Estimated by a model fitted to DFT

Q: What does ML-HSE06 hybrid DFT give for B incorporated on the Cu sublattice complexed with Mg incorporated on the Cu sublattice in cuprite (cuprous oxide)?
A: The binding energy (positive if they attract) (between neutral defects) is 0.04 eV.

Task: estimate the ML-estimated HSE06 hybrid DFT result for a missing Ga atom complexed with an interstitial Mn atom in wurtzite gallium nitride.
Answer: binding energy (positive if they attract) (v_Ga(-1) + Mn_i(+2) → v_Ga–Mn_i(+1)) 4.71 eV

Q: What does ML-estimated HSE06 hybrid DFT give for K incorporated on the C sublattice complexed with a missing Si atom in 4H-silicon carbide?
A: The binding energy (positive if they attract) (K_C(0) + v_Si(-1) → K_C–v_Si(-1)) is 5.69 eV.

Q: What does ML-HSE06 hybrid DFT give for Ge incorporated on the Hf sublattice complexed with Y incorporated on the Hf sublattice in HZO (Pc, monoclinic) (an ordered alloy) (remark: shallow levels aren't counted)?
A: The transition level above valence band (+1/0) is 0.6 eV.

Q: What does estimated HSE06 hybrid DFT give for Re on Hf's site next to Te on O's site in monoclinic HfO2 (P21/c)?
A: The binding energy (positive if they attract) (Fermi level at mid-gap) is 0.89 eV.

Task: estimate the ML-HSE06 hybrid DFT result for a missing Al atom complexed with an interstitial Cu atom in theta-alumina.
Answer: binding energy (positive if they attract) (between neutral defects) 9.95 eV

Q: What does estimated HSE06 hybrid DFT give for substitutional S complexed with an interstitial Cr atom in diamond cubic silicon (remark: shallow levels aren't counted)?
A: The transition level below conduction band (+2/+1) is 1.04 eV.